These calculated values have been blurred a little, so none is exact

Within approximate hybrid DFT (HSE06), Mg on Hf's site next to Sc on Hf's site in monoclinic HfO2 (P21/c) is found to have an association energy (positive means attraction) for Mg_Hf²⁻ + Sc_Hf¹⁻ ⇌ (Mg_Hf–Sc_Hf)³⁻ of -0.64 eV.
Within approximate hybrid DFT (HSE06), a pair made of hafnium substituting for aluminum and chlorine substituting for oxygen in sapphire (aluminum(III) oxide) (remark: the host may rearrange around Cl_O–Hf_Al(-2); the host may rearrange around Cl_O(-1)) is found to have an association energy (positive means attraction) for Cl_O¹⁻ + Hf_Al¹⁻ ⇌ (Cl_O–Hf_Al)²⁻ of 1.71 eV.
Within approximate hybrid DFT (HSE06), a pair made of carbon substituting for oxygen and carbon substituting for oxygen in α-quartz silicon(IV) oxide (P3₂21, no. 154) is found to have an association energy (positive means attraction) for C_O¹⁻ + C_O⁰ ⇌ (C_O–C_O)¹⁻ of 3.64 eV.
A silicon–carbon divacancy in 3C-carborundum was studied in approximate hybrid DFT (HSE06) (remark: v_Si can rearrange into a lower defect), where its association energy (positive means attraction) for v_C¹⁺ + v_Si¹⁻ ⇌ (v_C–v_Si)⁰ equals 4.09 eV.
Within approximate hybrid DFT (HSE06), a pair made of selenium substituting for sulfur and nitrogen substituting for sulfur in 2H-moly disulfide (remark: N_S–Se_S(-1) has its parts in two layers) is found to have an association energy (positive means attraction) for N_S¹⁻ + Se_S⁰ ⇌ (N_S–Se_S)¹⁻ of 0.16 eV.